Surrogate-model predictions

When Al on Si's site next to Cl on Si's site in 4H-SiC is calculated with ML-HSE06 (remark: shallow levels aren't counted), the ε(+1/0) above the valence band maximum is 1.66 eV.

When the first-neighbour pair formed by an extra C atom between lattice sites and a single Cd atom replacing Hf in monoclinic HfO2 in P21/c is calculated with estimated HSE06, the pair binding energy for a Fermi level at mid-gap is 3 eV.

When Ca substituting for Ga immediately neighbouring O at an interstitial site in InGaZnO4 in P2/m (an ordered alloy) is calculated with ML-estimated HSE06, the binding energy (positive if they attract) (Ca_Ga(-1) + O_i(0) → Ca_Ga–O_i(-1)) is 0.27 eV.

When Ta in interstitial configuration in the 0 charge state in Al2O3 (θ-phase) is calculated with ML-r2SCAN, the activation energy for migration is 0.83 eV.

When Si substituting for Ti and one In atom in place of a host Ti atom side by side in rutile TiO2 is calculated with surrogate HSE06 (remark: shallow levels aren't counted), the +1/0 ionization level above the VBM is 0.43 eV.

We ran ML-predicted HSE06 hybrid DFT on a defect pair of interstitial vanadium and substitutional tellurium in silicon and found that its pairing energy (positive means attraction) for neutral pair from neutral constituents is 0.98 eV.

When the Al_Zr-W_Zr pair in monoclinic ZrO2 is calculated with ML-HSE06 (remark: shallow levels aren't counted), the transition level above valence band (+1/0) is 3.26 eV.

When a nearest-neighbor pair of the C vacancy and Ru on the C site in diamond is calculated with ML-HSE06, the binding energy at E_F = mid-gap is 9.63 eV.